* Mg3Pt2Se2Cl2O10 (C2/m): ML-r²SCAN+U estimated logarithmic volume derivative of the minimum direct bandgap -0.07 eV
* CsYC8O8 (P4/mcc): ML-r2SCAN meta-GGA estimated logarithmic volume derivative of the minimum direct bandgap 0.61 eV